Machine-learning estimates, not calculations

Within ML-predicted HSE06, Nb on the Hf sublattice with Lu on the Hf sublattice as its nearest neighbour in polar orthorhombic HfO2 (remark: shallow levels aren't counted) is found to have a ε(-2/-3) above the valence band maximum of 5.71 eV.